Surrogate-model predictions for known or invented materials (not simulated directly):

formula & symmetry & system & theory & result \\
\hline
BiFe2ScO6 & R3 & O migration by the vacancy mechanism, charge: -2, path: the easiest & ML-HSE06 on a learned potential's paths & barrier height for migration 0.87 eV \\
FrLiMnSe2 & I-4m2 & - & ML-r²SCAN+rVV10 & predicted VBM–CBM gap 2.41 eV \\
monoclinic copper cadmium aluminum telluride (CuCdAlTe$_{3}$) & Cm, #8 & (010) surface plane & ML-DFT-r2SCAN & E$_{vac}$ − E$_{VBM}$ 5.04 eV \\
tetragonal intermetallic La$_{4}$Sc$_{2}$FePd$_{7}$ & P4/mmm, #123 & - & ML-DFT-r2SCAN & heat of formation -0.71 eV atom⁻¹ \\